Calculated results with some random noise added

[approximate hybrid DFT (HSE06)] wurtzite aluminum nitride, silicon–titanium defect pair (Si_Al–Ti_Al): acceptor ionization energy (0/-) = 4.99 eV
[approximate hybrid DFT (HSE06)] monoclinic hafnium oxide in P21/c, silicon–copper defect pair (Si_Hf–Cu_i): binding energy of the complex (energy released on pairing) for (Si_Hf-Cu_i)[2+] formed from Si_Hf[0] + Cu_i[2+] = 1.49 eV
[approximate hybrid DFT (HSE06)] α-gallium nitride, iron–hydrogen defect pair (Fe_Ga–H_i): binding energy of the complex (energy released on pairing) for (Fe_Ga-H_i)[0] formed from Fe_Ga[-] + H_i[+] = 1.26 eV
[approximate hybrid DFT (HSE06)] monoclinic zirconia, titanium–vacancy defect pair (Ti_Zr–Va_Zr) (remark: Ti_Zr–v_Zr can rearrange into a lower defect; v_Zr can rearrange into a lower defect): binding energy of the complex (energy released on pairing) for (Ti_Zr-Va_Zr)[4-] formed from Ti_Zr[0] + Va_Zr[4-] = 0.76 eV